Surrogate-model predictions for materials that may not exist (not simulated directly).

We ran ML-r2SCAN and r2SCAN+rVV10 on CsPrTe4 (P31m, No. 157) and found that its max. polar LO freq. is 172 cm-1.

When BeCd2HgTe4 (P2/m, No. 10) is calculated with ML-r2SCAN+rVV10 and r2SCAN, the max. polar LO freq. is 449 cm-1.

When Rb4Mg2Sc2O7 (Fm-3m) is calculated with ML-DFT-r2SCAN, the max. polar LO freq. is 699 cm-1.

When HfGeTe3Se (Cmc21) is calculated with ML-r2SCAN and r2SCAN+rVV10, the max. polar LO freq. is 246 cm-1.

We ran ML-r2SCAN and r2SCAN+rVV10 on ordered Cd0.75Zn0.25Te (P-43m, No. 215) and found that its max. polar LO freq. is 181 cm-1.

When Nb3Sb2Se5 (I-43m, No. 217) is calculated with ML-DFT-r2SCAN, the max. polar LO freq. is 293 cm-1.

When Hf2Mo14O55Sr7Ti (Cc, No. 9) is calculated with ML-DFT-r2SCAN, the max. polar LO freq. is 988 cm-1.

We ran ML-DFT-r2SCAN on Ca2GeMgO4Te3 (Pc, No. 7) and found that its max. polar LO freq. is 725 cm-1.

When HfO9Ta3 (Cc, No. 9) is calculated with ML-r2SCAN+U and HSE06, the max. polar LO freq. is 893 cm-1.

We ran ML-DFT-r2SCAN on K4MgP14 (C2/c, No. 15) and found that its max. polar LO freq. is 495 cm-1.

When AgAuP3 (C2/m, No. 12) is calculated with ML-DFT-r2SCAN, the max. polar LO freq. is 461 cm-1.

When BeLi14S43Sc14Ti7 (R-3, No. 148) is calculated with ML-DFT-r2SCAN, the max. polar LO freq. is 458 cm-1.

When AgF6Mo (C2/c, No. 15) is calculated with ML-r2SCAN+U and HSE06, the max. polar LO freq. is 713 cm-1.

We ran ML-DFT-r2SCAN on BaLaLi5S8ScY (P21/m, No. 11) and found that its max. polar LO freq. is 444 cm-1.

We ran ML-DFT-r2SCAN on O12Y4Zr3 (P-1, No. 2) and found that its max. polar LO freq. is 721 cm-1.

We ran ML-r2SCAN+U and HSE06 on Al2GaLa3Mg3O18W3 (P1, No. 1) and found that its max. polar LO freq. is 844 cm-1.

We ran ML-DFT-r2SCAN on BrF6La2O2Sb (Cc, No. 9) and found that its max. polar LO freq. is 791 cm-1.

When NaYO2 (I41/amd) is calculated with ML-DFT-r2SCAN, the max. polar LO freq. is 609 cm-1.

We ran ML-r2SCAN and r2SCAN+rVV10 on Ba2CaPo3SrTe (P21/c, No. 14) and found that its max. polar LO freq. is 187 cm-1.

We ran ML-r2SCAN+rVV10 and r2SCAN on O12Sb2Sc4Sr3 (C2/m, No. 12) and found that its max. polar LO freq. is 782 cm-1.

We ran ML-r2SCAN and HSE06 on FeMoO6Y2 (P21/c, No. 14) and found that its max. polar LO freq. is 670 cm-1.

When As2InO8Y (I-4m2, No. 119) is calculated with ML-DFT-r2SCAN, the max. polar LO freq. is 944 cm-1.

We ran ML-r2SCAN+U and HSE06 on Na2V3Tl8 (P212121) and found that its max. polar LO freq. is 234 cm-1.

We ran ML-r2SCAN+rVV10 and r2SCAN on Mg2Au2Se2S5 (P-1) and found that its max. polar LO freq. is 428 cm-1.